Estimates, from a fitted model

We note that ScCu(AsSe3)2 has an ML-estimated bandgap of 1.18 electron-volts.
We note that Sn0.99Na0.01Se has an ML-estimated bandgap of 0.82 electron-volts.
We note that Hg2.7Pd0.3AsS4Br has an ML-estimated bandgap of 2.25 electron-volts.
We note that NaIn(Se2O5)2 has an ML-estimated bandgap of 4.98 electron-volts.
We note that Pt0.97S1.9Se0.1 has an ML-estimated bandgap of 1.00 electron-volts.
We note that Ba2Mg3Mn4As6 has an ML-estimated bandgap of 0.56 electron-volts.
We note that S0.8NO0.2 has an ML-estimated bandgap of 2.93 electron-volts.
We note that Rb0.1K0.9SmS2 [R-3m] has an ML-estimated bandgap of 4.02 electron-volts.